Predictions of a model fitted to DFT for possibly hypothetical materials (not first-principles results)

[ML-r2SCAN] IrO6Sr2Ta [#225]: spacing of the two lowest conduction bands in the spin channel of the CBM = 0.06 eV
[ML-r2SCAN+rVV10] Np4Pu6S30Sb5Tl15 [#12]: spacing of the two lowest conduction bands in the spin channel of the CBM = 0.01 eV
[ML-r2SCAN+rVV10] Cl2FeH36N12O8Sb20 [#2]: spacing of the two lowest conduction bands in the spin channel of the CBM = 0.16 eV
[ML-r2SCAN] CsF6RhV [#149]: spacing of the two lowest conduction bands in the spin channel of the CBM = 0.13 eV
[ML-r2SCAN+rVV10] ordered Cs1.5Na0.5USe3 [#12]: spacing of the two lowest conduction bands in the spin channel of the CBM = 0.05 eV
[ML-r2SCAN+U] Y4NiV3O12 [P-1]: spacing of the two lowest conduction bands in the spin channel of the CBM = 0.03 eV
[ML-r2SCAN+rVV10] C7H10CuN2O6 [#2]: spacing of the two lowest conduction bands in the spin channel of the CBM = 0.14 eV
[ML-r2SCAN+U+rVV10] CdCl6MnPb [#163]: spacing of the two lowest conduction bands in the spin channel of the CBM = 0.09 eV
[ML-r2SCAN] AlCu2O7Sr2Tm [#63]: spacing of the two lowest conduction bands in the spin channel of the CBM = 0.01 eV
[ML-r2SCAN] BBa2Cu2O7Y [#46]: spacing of the two lowest conduction bands in the spin channel of the CBM = 0.01 eV
[ML-r2SCAN+U] CrF6Li2Na [#146]: spacing of the two lowest conduction bands in the spin channel of the CBM = 0.02 eV
[ML-r2SCAN+U] CuHfO3 [#15]: spacing of the two lowest conduction bands in the spin channel of the CBM = 0.01 eV